Surrogate-model predictions

At the ML-estimated r2SCAN+rVV10 level, a tetragonal NbBO4 (100)/rhombohedral RbNdO2 (0001) junction shows a work of separation of 0.6 J/m².

According to ML-estimated r2SCAN+rVV10, a hexagonal barium aluminate (0001)/rhombohedral zinc metagermanate (0001) junction has a work of separation of 2.6 J/m².

At the ML-estimated r2SCAN+rVV10 level, a hexagonal ZrNi3 (10-10)/cubic lanthanum dihydride (110) junction shows a work of separation of 2.1 J/m².

According to ML-estimated r2SCAN+rVV10, Pm-3m TiTc(110) on P63/mmc NiAs(10-10) has a work of separation of 3.3 J/m².

According to ML-estimated r2SCAN+rVV10, a tetragonal copper indium sulfide (110)/monoclinic zirconium triselenide (001) junction has a work of separation of 0.4 J/m².

At the ML-estimated r2SCAN+rVV10 level, a cubic ScPt (110)/tetragonal silver aluminum telluride (101) junction (remark: this method failed a lab check: work of separation) shows a work of separation of 1.4 J/m².

According to ML-estimated r2SCAN+rVV10, nickel (001) bonded to titanium monosilicide (110) (remark: this method has passed no lab check, and failed one on pairs that react) has a work of separation of 4.5 J/m².

At the ML-estimated r2SCAN+rVV10 level, a cubic scandium arsenide (100)/cubic vanadium nitride (100) junction shows a work of separation of 1.2 J/m².

According to ML-estimated r2SCAN+rVV10, a tetragonal iridium oxide (110)/orthorhombic chromium tetraboride (100) junction has a work of separation of 3.8 J/m².

At the ML-estimated r2SCAN+rVV10 level, Pnma MoGe2(001) on P63/mmc Nb2GaC(0001) shows a work of separation of 4.2 J/m².

According to ML-estimated r2SCAN+rVV10, Pnma GeSe(100) on R-3m SmSI(0001) has a work of separation of 0.2 J/m².

According to ML-estimated r2SCAN+rVV10, a cubic yttrium antimonide (100)/tetragonal pentamolybdenum trisilicide (100) junction has a work of separation of 2.4 J/m².

According to ML-estimated r2SCAN+rVV10, a cubic ThRh3 (111)/hexagonal molybdenum mononitride (11-20) junction has a work of separation of 4.1 J/m².

According to ML-estimated r2SCAN+rVV10, silver (001) bonded to Ti-terminated Ti2AlN (0001) (remark: this method has passed no lab check, and failed one on pairs that react) has a work of separation of 3.3 J/m².

At the ML-estimated r2SCAN+rVV10 level, Pm-3m TiTc(110) on Im-3m W(110) shows a work of separation of 6.8 J/m².

According to ML-estimated r2SCAN+rVV10, a cubic silver (111)/hexagonal molybdenum mononitride (10-11) junction has a work of separation of 2.1 J/m².